# Values estimated by a neural network for known or invented materials (not calculations)

* RhZr₄Co₅ [R3m]: ML-DFT-r2SCAN rigidity modulus 53 GPa
* Ni3Al13 [P4/mmm], (111) surface: ML-RPBE *OH adsorption energy ΔE from RPBE -1.14 eV
* C2H9B7Sb2 [Pna21], (001) surface, from the bulk band edges: ML-DFT-r2SCAN valence band maximum below the vacuum level 5.34 eV
* Mn₂CoP [Imm2], neutral manganese vacancy, under manganese-rich conditions: ML-DFT-r2SCAN E_form 0.77 eV
* ErGaO3 [Pnma]: ML-DFT-r2SCAN mean linear CTE at 300 K 7.7 ppm/°C
* non-crystalline SiO₂–K₂O–Na₂O–P₂O₅ (64.9 mol% SiO₂, 18.9 mol% K₂O, 10.8 mol% Na₂O, 5.4 mol% P₂O₅): ML-r2SCAN+rVV10 (remark: a learned potential made the glass) elastic modulus (E) 36.8 GPa
* Fe₂AlO₂(YO₃) [P1̄]: ML-DFT-HSE06 estimated VBM–CBM gap 2.67 eV
* Rb₂Pu(PO₄)₂ [P3̄], plutonium vacancy migration, ion charge: 2, path: the easiest: ML-r2SCAN on a learned potential's paths migration barrier 2.48 eV